Source of all values: a machine-learned model estimating the named method's output, not calculations or measurements. Some random noise has been added.

Turning to the Zn_Si substitutional defect at an interface site in the HfRu/Si(110) stack (remark: an idealized interface), the ML-predicted r2SCAN minimum segregation energy (interface minus semiconductor interior, at the most favourable site) amounts to about -2.2 eV.
With ML-predicted r2SCAN, the best-site segregation energy (interface minus semiconductor interior) for Se on a host lattice site in the interfacial region of amorphous Ta0.8Zr0.2O2.4/SiGe3(001) (remark: an idealized interface; a learned potential made the glass) is -1.3 eV.
Method: ML-predicted r2SCAN; property: segregation energy (dopant energy at the best interface site minus that inside the semiconductor); structure: one As atom in place of a host Si atom at the plane of contact between Ta2Si and Si(001) (remark: an idealized interface); value: -0.6 eV.
In the ML-predicted r2SCAN description of interstitial Fe sitting between the amorphous Nb2O5 film and the Si(001) surface (remark: an idealized interface; a learned potential made the glass), the interfacial segregation energy (energy at the preferred interface site, taking the semiconductor interior as zero) is -0.9 eV.
Question: For a single H interstitial at the boundary between SiGe(001) and a film of Hf (hcp) (remark: an idealized interface), what is the interface segregation energy (lowest-energy interface site minus semiconductor bulk site) in ML-predicted r2SCAN? Answer: -1.7 eV.
For the dopant segregation energy (positive if the dopant prefers the semiconductor interior to every interface site) of interstitial Ru at the Si(110) face beneath a layer of ZrW2 (remark: an idealized interface), ML-predicted r2SCAN yields about -3.81 eV.
Estimated dopant segregation energy (best interface site relative to the semiconductor interior, negative if the interface is preferred) for one As atom in place of a host Si atom at the SiGe3(001) face beneath a layer of amorphous Y0.8Ta0.2O1.7 (remark: an idealized interface; a learned potential made the glass) (ML-predicted r2SCAN): -1.0 eV.
System: a single Hf interstitial placed at the LaCu2-on-Ge(110) interface (remark: an idealized interface); functional: ML-predicted r2SCAN; segregation energy (final minus initial energy as the dopant leaves the semiconductor interior for the best interface site): about -2.81 eV.
What does ML-predicted r2SCAN give for the segregation energy of a substitutional Si atom at the CaGe/Ge(110) interface (remark: an idealized interface)? about 0.12 eV.
Estimated segregation energy for Ti3Sb on Si(001) with substitutional Sn on the Si site at the interface (remark: an idealized interface) (ML-predicted r2SCAN): about -0.8 eV.
We consider the Zn_Ge substitutional defect at the VNi2/Ge(001) interface (remark: an idealized interface), for which the ML-predicted r2SCAN segregation energy (final minus initial energy as the dopant leaves the semiconductor interior for the best interface site) is -1.8 eV.
Checked the ML-predicted r2SCAN segregation energy for Mn at an interstitial site at the interface that Si(001) forms with NbNi3 (relaxed from COD 1522733) (remark: an idealized interface) and got -1.3 eV.
The ML-predicted r2SCAN value of the segregation energy (final minus initial energy as the dopant leaves the semiconductor interior for the best interface site) for one Au atom in an interstitial position at the plane of contact between WGe2 (MoSi2 type) and Si(111) (remark: an idealized interface) is about -1.9 eV.
At the ML-predicted r2SCAN level, the interfacial segregation energy for Be on the Ge sublattice at the Sr5Ge3/Ge(110) interface (remark: an idealized interface) is -0.6 eV.
In ML-predicted r2SCAN, the best-site segregation energy associated with the Ag_i defect placed at the amorphous TiO2-on-Ge(001) interface (remark: an idealized interface; a learned potential made the glass) is -2.2 eV.
Method: ML-predicted r2SCAN; property: segregation energy (best interface site versus semiconductor bulk, negative values favour pile-up); structure: Be at a site normally held by Si at the interface between TaN and Si(111) (remark: an idealized interface); value: about -2.51 eV.
With ML-predicted r2SCAN, the interface segregation energy (referenced to the dopant inside the semiconductor, negative if the best interface site attracts it) for a substitutional Mg atom at the interface that Si(110) forms with Ru (remark: an idealized interface) is -3.50 eV.
In ML-predicted r2SCAN, the segregation energy (dopant energy at the best interface site minus that inside the semiconductor) associated with an interface between BaGe (relaxed from COD 2311050) and Si(001) containing Te at a site normally held by Si (remark: an idealized interface) is about -2.5 eV.
